Estimates for ideal, clean interfaces

- Pm-3m Ni3Si(110) on F-43m TiNiSn(110): ML-r2SCAN+rVV10 (remark: this method failed a lab check: work of separation) separation work 4.26 J/m²
- P6<sub>3</sub>/mmc Hf (10-11) covered by P6/mmm YbSi<sub>2</sub> (10-11): ML-r2SCAN+rVV10 separation work 2.91 J/m²
- P-42<sub>1</sub>c Pd<sub>4</sub>Se (001) covered by C2/m Ni<sub>3</sub>Sn<sub>4</sub> (20-1): ML-r2SCAN+rVV10 separation work 3.27 J/m²
- P6<sub>3</sub>/mmc BN (0001) covered by P6<sub>3</sub>/mmc MoS<sub>2</sub> (0001): ML-r2SCAN+rVV10 separation work 0.34 J/m²
- P4<sub>2</sub>/mnm CoGa<sub>3</sub> (111) covered by R-3m Sb (01-15): ML-r2SCAN+rVV10 separation work 1.22 J/m²
- Pnma Pd<sub>3</sub>B (110) covered by P6<sub>3</sub>/mmc Os (10-11): ML-r2SCAN+rVV10 separation work 4.61 J/m²
- Fm-3m Cs<sub>2</sub>ZrCl<sub>6</sub> (100) covered by Im-3m Nb (110): ML-r2SCAN+rVV10 (remark: this method failed a lab check: work of separation) separation work 0.32 J/m²
- Na(110) on AlPO4(10−12) (berlinite structure): ML-r2SCAN+rVV10 (remark: this method failed a lab check: a work of adhesion's change between two substrates) ideal work of separation (W<sub>sep</sub>) 0.85 J/m²
- P63mc MoN(10-10) on Pm-3m SrMg(100): ML-r2SCAN+rVV10 separation work 2.27 J/m²
- P-3m1 AgScSe<sub>2</sub> (0001) covered by Im-3m K (111): ML-r2SCAN+rVV10 (remark: this method failed a lab check: work of separation) separation work 1.21 J/m²
- P-3m1 CaMg<sub>2</sub>Sb<sub>2</sub> (0001) covered by Pm-3m Ba<sub>3</sub>SnO (100): ML-r2SCAN+rVV10 (remark: this method failed a lab check: work of separation) separation work 1.14 J/m²
- P4/nmm LaOF(101) on Fm-3m HgF2(111): ML-r2SCAN+rVV10 separation work 1.76 J/m²